{"formula": "Cu1 O2 Pd1", "sg": "I4₁22", "xc": "ML-r²SCAN+U and HSE06", "electronic permittivity": 6.75}